Estimated by a model fitted to DFT

formula	theory	remark	ideal work of separation [J/m^2]
Fm3̄m Al(100)/C2/m Zn₂V₂O₇(110) interface	ML-r2SCAN+rVV10	this method failed a lab check: work of separation	1.23
Pm3̄m Ti₃InN(110)/Cmce Ba₂PdF₆(100) interface	ML-r2SCAN+rVV10	this method failed a lab check: work of separation	2.15
C2/m Pt3Si(110) on Ccce AuSn4(110)	ML-r2SCAN+rVV10	-	2.09
Fm3̄m Au(111)/Pm3̄m LaPd₃(111) interface	ML-r2SCAN+rVV10	-	2.76